Learned estimates of DFT results for materials that may not exist (not calculations).

## Ca6In3NiGe3 (P21212)
ML-r²SCAN results
lowest plasmon: 12.3 eV

## InRh2Sn3 (Cmce)
ML-r²SCAN results
lowest plasmon: 14.6 eV

## AsHgP (I212121)
ML-r2SCAN+rVV10 results
lowest plasmon: 14.2 eV

## BaCaGa (P63/mmc)
ML-r²SCAN results
lowest plasmon: 9.2 eV

## Al3Pd3Y2Zr (Amm2)
ML-r²SCAN results
lowest plasmon: 14.3 eV

## Ni18Sc3TaZr2 (Pmc21)
ML-r²SCAN results
lowest plasmon: 12.6 eV

## Cu6PbYYb2Zn6 (Immm)
ML-r²SCAN results
lowest plasmon: 12.5 eV

## GaRhSi (P-62m)
ML-r²SCAN results
lowest plasmon: 19.5 eV

## Au2Mg2MnNb3Ti (P-3m1)
ML-r²SCAN results
lowest plasmon: 14.7 eV

## Ag5PdZn6 (Immm)
ML-r²SCAN results
lowest plasmon: 9.7 eV

## Ge3La2Pt4Y (P-4m2)
ML-r²SCAN results
lowest plasmon: 13.7 eV

## Ag3LiSn4Sr2 (P-4m2)
ML-r²SCAN results
lowest plasmon: 11.4 eV

## ZrPdAl5 (P4/mmm)
ML-r²SCAN results
lowest plasmon: 16.3 eV

## Bi4Pd3ScSr2 (P-4m2)
ML-r²SCAN results
lowest plasmon: 11.9 eV

## Sr2Pt3Ge5 (Ibam)
ML-r²SCAN results
lowest plasmon: 14.8 eV

## Al2Co12La3Mg6Sc (P4mm)
ML-r²SCAN results
lowest plasmon: 13.2 eV

## La8As3TeS4 (R32)
ML-r2SCAN+rVV10 results
lowest plasmon: 1.6 eV

## Hf3In2Mg2Nb2Pd13 (Cmc21)
ML-r²SCAN results
lowest plasmon: 11.4 eV

## Ca3Co4Ge2 (C2/m)
ML-r²SCAN results
lowest plasmon: 13.3 eV

## La2Pd5Si (I4mm)
ML-r²SCAN results
lowest plasmon: 11.3 eV

## Rb3Hf14Mn3Mo28 (Cmmm)
ML-r²SCAN results
lowest plasmon: 11.9 eV

## Au6GeSc2 (R3)
ML-r²SCAN results
lowest plasmon: 11.4 eV

## In4Rh3Zn (I4/mmm)
ML-r²SCAN results
lowest plasmon: 12.9 eV

## Si3Y2Zn2 (Cmcm)
ML-r²SCAN results
lowest plasmon: 15.4 eV

## BaPtRa (P3m1)
ML-r2SCAN+rVV10 results
lowest plasmon: 6.4 eV

## Ba2Mg3O14Pd7 (C2/m)
ML-r²SCAN results
lowest plasmon: 6.0 eV

## CaCoNi (Imma)
ML-r²SCAN results
lowest plasmon: 10.0 eV

## Ag2Si4TaTi (P4mm)
ML-r²SCAN results
lowest plasmon: 18.0 eV

## FeMn2Sb3 (P4/mmm)
ML-r²SCAN results
lowest plasmon: 17.3 eV

## HfSiRh4Zn2 (P4/mmm)
ML-r²SCAN results
lowest plasmon: 17.7 eV

## Nb2TaZr (P4/mmm)
ML-r²SCAN results
lowest plasmon: 12.1 eV

## Al2Ca8Pd3Pt (Cmm2)
ML-r²SCAN results
lowest plasmon: 10.1 eV